Estimated by a model fitted to DFT

surrogate DFT-HSE06 gives Te on O's site next to interstitial F in monoclinic HfO2 (P21/c) a pairing energy (positive means attraction) for (Te_O-F_i)^{5+} from Te_O^{6+} + F_i^{-} of 2.76 eV. ML-predicted DFT-HSE06 gives oxygen at a substitutional site adjacent to selenium at a substitutional site in Ge (germanium) a pairing energy (positive means attraction) for (O_Ge-Se_Ge)^{0} from O_Ge^{2-} + Se_Ge^{2+} of 2.39 eV. ML-estimated DFT-HSE06 gives sodium substituting for silicon adjacent to interstitial oxygen in alpha-quartz silica (P3221) a pairing energy (positive means attraction) for (Na_Si-O_i)^{+} from Na_Si^{+} + O_i^{0} of 3.09 eV. surrogate DFT-HSE06 gives an aluminum vacancy defect adjacent to cobalt at an interstitial site in alpha-alumina a pairing energy (positive means attraction) for (v_Al-Co_i)^{-} from v_Al^{3-} + Co_i^{2+} of 3.99 eV. ML-DFT-HSE06 gives vanadium substituting for silicon adjacent to nickel at an interstitial site in 4H-silicon carbide a pairing energy (positive means attraction) for EF = Ev + Eg/2 of 0.79 eV. ML-predicted DFT-HSE06 gives chlorine substituting for oxygen adjacent to potassium at an interstitial site in monoclinic zirconia (P21/c) a pairing energy (positive means attraction) for n-type limit, EF = Ec of 0.35 eV. ML-predicted DFT-HSE06 gives interstitial K next to interstitial K in cubic Y2O3 (Ia-3) a pairing energy (positive means attraction) for neutral pair from neutral constituents of 0.61 eV. ML-estimated DFT-HSE06 predicts that Sc on Mo's site next to interstitial Na in 2H-MoS2 (P63/mmc) has a pairing energy (positive means attraction) for (Sc_Mo-Na_i)^{-} from Sc_Mo^{2-} + Na_i^{+} of 0.87 eV. ML-estimated DFT-HSE06 gives cadmium substituting for gallium adjacent to yttrium substituting for gallium in GaN (gallium nitride) a pairing energy (positive means attraction) for (Cd_Ga-Y_Ga)^{0} from Cd_Ga^{0} + Y_Ga^{0} of 0.04 eV. estimated DFT-HSE06 predicts that carbon substituting for aluminum adjacent to chlorine at an interstitial site in AlN (aluminum nitride) has a pairing energy (positive means attraction) for EF = Ev + Eg/2 of 2.07 eV. ML-predicted DFT-HSE06 predicts that silver at a substitutional site adjacent to phosphorus at a substitutional site in Si (silicon) has a pairing energy (positive means attraction) for (Ag_Si-P_Si)^{-} from Ag_Si^{2-} + P_Si^{+} of 1.43 eV. ML-estimated DFT-HSE06 predicts that boron substituting for silicon adjacent to tellurium substituting for oxygen in sinoite (disilicon dinitride oxide) has a pairing energy (positive means attraction) for neutral pair from neutral constituents of 2.49 eV.